Note: every value here is a machine-learned estimate of the named method's result; none was calculated or measured. Some random noise has been added.

The ML-r2SCAN interface segregation energy for the Ag_i defect at the buried interface of TaRu (relaxed from COD 1523017)-covered Si(111) (remark: an idealized interface) is -2.39 eV.
The ML-r2SCAN data give the dopant segregation energy (positive if the dopant prefers the semiconductor interior to every interface site) for Ti at an interstitial site at the boundary between Ge(110) and a film of Sb (arsenic type) (remark: an idealized interface) as -1.33 eV.
With exchange and correlation described by ML-r2SCAN, the interface segregation energy (lowest-energy interface site minus semiconductor bulk site) for an interface between Lu5Si3 and Ge(001) containing an interstitial Mo atom (remark: an idealized interface) is about -3.4 eV.
For the segregation energy per atom (most stable interface position minus a position inside the semiconductor) of amorphous Al0.9Mg0.1O1.45 on SiGe(001) with N at a site normally held by Si at the interface (remark: an idealized interface; a learned potential made the glass), ML-r2SCAN yields about -1.78 eV.
Next is an interface between V3Ge (relaxed from COD 1538974) and Ge(110) containing one S atom in place of a host Ge atom (remark: an idealized interface), where ML-r2SCAN puts the dopant segregation energy at about -3.1 eV.
